A machine-learned model estimated all of the following values to approximate the stated functional; they are not calculations or measurements. Some random noise has been added.

For a system consisting of an overlayer of Ta(110) on C-terminated Ti3AlC(111) with 6.7 atoms/nm² of Mg at the buried interface (remark: not checked against measurements), the ML-estimated r²SCAN impurity-modified work of separation is 2.1 J m-2.
For an overlayer of Os(0001) on Nb2O5(110) with 1.1e15 H atoms per square centimetre at the buried interface (remark: not checked against measurements), we find the ML-estimated r²SCAN relaxed separation work (lower of the values for leaving the impurity on the film or on the substrate) to be about 0.7 J m-2.
The value we adopt for the ML-estimated r2SCAN+rVV10 relaxed film-substrate work of separation of the interface between Ta(110) and β-gallia-type Al2O3(100) containing Cl at a dose of 1.4e15 cm^-2 (remark: this method failed a lab check: a work of adhesion's change between two substrates) is about 0.4 J m-2.
At the ML-estimated r²SCAN level, the work of separation for Sn(100) deposited over Mg impurities at 4.5e14 cm⁻² on WB(110) (remark: not checked against measurements) is about 1.27 J m-2.
As for Hf(0001)/Pd2Si(11-21) with C at an areal density of 12.2 nm^-2 between film and substrate (remark: not checked against measurements), the relaxed work of separation (cost per unit area of detaching the film, with the impurity on the more favourable face) with ML-estimated r²SCAN comes out at 1.5 J m-2.
The table lists the ML-estimated r2SCAN+rVV10 relaxed work of separation (impurity left on the energetically preferred surface) for the Pt3Sn(111)/O-terminated PdCoO2(0001) junction incorporating 1/4 ML of O (remark: this method has passed no lab check, and failed one on pairs that react) as 2.15 J m-2.
For the work of separation (relaxed, with the impurity staying on whichever surface gives the lower energy) of an interface holding an amount of F equivalent to 0.20 ML between Tl(0001) and Si2N2O(110) (remark: not checked against measurements), ML-estimated r²SCAN yields 0.9 J m-2.
The work of separation (relaxed, with the impurity staying on whichever surface gives the lower energy) that ML-estimated r2SCAN+rVV10 assigns to the Cu3Au(111)/VB(101) interface after the addition of 10.4 atoms/nm² of F (remark: this method has passed no lab check, and failed one on pairs that react) is about 0.29 J m-2.
As for Pb(001)/Mo2C(101) with 8.6e14 Cl atoms per square centimetre between film and substrate (remark: this method has passed no lab check, and failed one on pairs that react), the relaxed separation work with ML-estimated r2SCAN+rVV10 comes out at 0.33 J m-2.
In the case of NbB(010) coated with Mo(110), with C at a dose of 1.3e15 cm^-2 at the boundary (remark: this method has passed no lab check, and failed one on pairs that react), the impurity-modified work of separation from ML-estimated r2SCAN+rVV10 is 4.2 J m-2.
Here the relaxed work of separation (cost per unit area of detaching the film, with the impurity on the more favourable face) for an interface holding 11.7 O atoms per square nanometre between Mg(0001) and TiC(001) (remark: not checked against measurements) is given by ML-estimated r²SCAN as 0.35 J m-2.
Method: ML-estimated r2SCAN+rVV10; property: film-substrate work of separation (including relaxation, with the impurity remaining on the surface where it is more stable); structure: the interface between NiAl(110) and Sc2O3(110) containing C at an areal density of 10.3 nm^-2 (remark: this method failed a lab check: a work of adhesion's change between two substrates); value: 2.2 J m-2.
Within ML-estimated r²SCAN, the work of separation (relaxed separated slabs minus the joined interface, per unit area, with the impurity on its preferred side) for a layer of In(101) on a substrate of rock salt-type TaN(110) with a sheet density of 6.4e14 B atoms per cm² sandwiched between them (remark: not checked against measurements) comes to 1.48 J m-2.
Within the ML-estimated r2SCAN+rVV10 approximation, the work of separation (relaxed, with the impurity staying on whichever surface gives the lower energy) for NiAl(110) on LaAlO3(10-10) with H at 4.3 atoms per nm² trapped beneath the film (remark: this method failed a lab check: a work of adhesion's change between two substrates) takes the value about 0.93 J m-2.
Property: relaxed work of separation (impurity left on the energetically preferred surface); system: the AgMg(110)/TiSi-terminated Ti5Si3(10-11) junction incorporating N impurities at 9.0e14 cm⁻² (remark: this method has passed no lab check, and failed one on pairs that react); ML-estimated r2SCAN+rVV10 value: about 1.34 J m-2.
For the separation energy per unit area (after relaxation, impurity kept on the side that minimizes the energy) of the Pb(001)-on-Sn-terminated Zr2SnC(0001) interface carrying Zr impurities at 4.4e14 cm⁻² (remark: not checked against measurements), ML-estimated r²SCAN yields about 1.7 J m-2.
